Estimates from a network trained on simulations for known or invented materials:

When the (010) facet of Sc4BeIn2 intermetallic in Cmcm is calculated with ML-r²SCAN, the surface energy is 1.12 J/m2. We ran an ML model of a dielectric-dependent hybrid + SOC on BiSc0.5In0.5O3/Ca0.5Pb0.5Hf0.75Ti0.25O3 on Sr0.5Ca0.5ZrO3(001) (remark: this method failed a lab check) and found that its hole barrier from the first layer into the second is -0.25 eV. We ran ML-PBEsol on ordered Zr2.5Hf0.5N2 in R-3m and found that its predicted band gap is 0.00 eV. We ran ML-HSE06 on SrAl3In4Cl15 in P-1 and found that its predicted band gap is 4.61 eV. When RuAl(110) on TiB(101) (FeB structure) is calculated with ML-r2SCAN+rVV10 (remark: this method failed a lab check), the work of separation is 4.26 J/m². When a-In41As31Sn28 is calculated with ML-r2SCAN with HSE06's shift (remark: a learned potential made the glass; this method failed a lab check), the predicted Tauc gap is 0.34 eV. We ran ML-HSE06 on Ca4Ta2O9 in C2/m and found that its predicted band gap is 5.48 eV. When a neutral O vacancy in CaK3MnRu3O12 in R-3 (O-rich) is calculated with ML-r²SCAN, the defect formation energy is 2.55 eV.